Estimated by a model fitted to DFT

According to estimated HSE06, substitutional niobium on the gallium sublattice next to a H_i interstitial in wurtzite GaN in P63mc has a binding energy for E_F pinned at the valence band's top of -0.67 eV.
At the ML-predicted HSE06 level, Se in place of one Si atom next to a Co atom at an interstitial site in 3C-SiC in F-43m (remark: shallow levels aren't counted) shows a +3/+2 ionization level above the VBM of 0.93 eV.
At the surrogate HSE06 level, the nearest-neighbour pair of the Ge_Al substitutional defect and substitutional Ge on the Al site in zinc-blende AlAs shows a binding energy (attraction positive) for Ge_Al(+1) + Ge_Al(+1) → Ge_Al–Ge_Al(+2) of -0.32 eV.
According to estimated HSE06, mobile interstitial Mo with charge +1 in GaP (zinc-blende) has a migration energy of 1.25 eV.
At the ML-HSE06 level, Hf substituting for Si adjacent to an interstitial Cl atom in orthorhombic Si2N2O (remark: shallow levels aren't counted) shows a (0/-1) level measured from the valence band maximum of 2.55 eV.
At the ML-estimated HSE06 level, As replacing an O atom paired with Sr replacing a Si atom in hafnon, HfSiO4 shows a binding energy (Fermi level at mid-gap) of 0.77 eV.
According to ML-HSE06, a single C atom replacing O in the first coordination shell of the Ta-on-Al substitution in α-Al2O3 has a binding energy associated with C_O(+4) + Ta_Al(+2) → C_O–Ta_Al(+6) of -2.41 eV.
At the ML-predicted HSE06 level, calcium replacing an aluminum atom paired with an extra, interstitial sodium atom in 2H-AlN shows a binding energy of the +1 complex of 0.41 eV.
At the ML-estimated HSE06 level, the Ge_Ga-Be_i complex in zinc-blende GaAs in F-43m shows a binding energy for all-neutral constituents of 0.27 eV.
According to ML-HSE06, the interstitial Pt atom with charge +2 in rutile GeO2 has an activation energy for migration of 1.24 eV.
According to ML-estimated HSE06, a nearest-neighbor pair of a P vacancy and a Sc atom occupying an In site in zinc-blende InP has a binding energy of the complex formed via Sc_In(0) + v_P(+1) → Sc_In–v_P(+1) of 0.15 eV.
According to ML-estimated HSE06, Ca substituting for W next to the W vacancy in bulk 2H-WS2 (remark: shallow levels aren't counted) has a -1/-2 thermodynamic level (from VBM) of 0.75 eV.
According to estimated r2SCAN, the interstitial Fe atom [+3] in rhombohedral YOF has a long-range migration barrier of 2.35 eV.
At the ML-estimated r2SCAN level, interstitial I diffusion in Y2O3 in Ia-3 (bixbyite, charge +1) shows a rate-limiting migration barrier of 1.26 eV.
According to ML-predicted HSE06, a complex of Ga replacing a Zr atom and a H_i interstitial in ZrSiO4 in I41/amd has a binding energy of the complex formed via Ga_Zr(0) + H_i(+1) → Ga_Zr–H_i(+1) of 0.49 eV.
According to ML-estimated HSE06, the Fe_Si-Ge_Si pair in alpha-quartz SiO2 has a binding energy (positive if they attract) (Fe_Si(0) + Ge_Si(0) → Fe_Si–Ge_Si(0)) of 0.06 eV.
At the surrogate HSE06 level, the Sn_Mg-Ti_Mg pair in periclase (MgO) shows a binding energy (positive if they attract) (Fermi level at the valence band's top) of -1.73 eV.
According to ML-estimated HSE06, an extra, interstitial N atom beside a Hf atom occupying a Zr site in baddeleyite (ZrO2) has a binding energy (Fermi level at the conduction band's bottom) of 0.04 eV.
At the ML-r2SCAN level, substitutional Te on the Ir sublattice diffusing with a Ir vacancy in Ir (fcc) shows an energy barrier for diffusion (excluding formation) of 2.35 eV.
At the ML-predicted HSE06 level, a vacant Hf site beside B substituting for Hf in Hf0.5Zr0.5O2 in hafnia's polar orthorhombic form, with Hf and Zr in alternate (001) planes shows a complex binding energy for total charge -2 of 0.85 eV.
At the ML-predicted HSE06 level, the F_i-K_i complex in bixbyite In2O3 (remark: shallow levels aren't counted) shows a (+1/0) level measured from the valence band maximum of 0.58 eV.
At the ML-estimated HSE06 level, C on the S sublattice immediately neighbouring Be substituting for Zn in cubic ZnS (remark: shallow levels aren't counted) shows an energy of the +2/0 transition above the valence band top of 0.55 eV.
According to ML-estimated HSE06, the 1NN complex of Mg at a site normally held by Hf with Lu occupying one Hf site in polar orthorhombic HfO2 has a binding energy with the Fermi level at the conduction band's bottom of -0.27 eV.
At the surrogate HSE06 level, one Se atom in place of a host O atom with substitutional Ga on the Ti site as its nearest neighbour in anatase TiO2 shows a E_B (neutral) of 1.42 eV.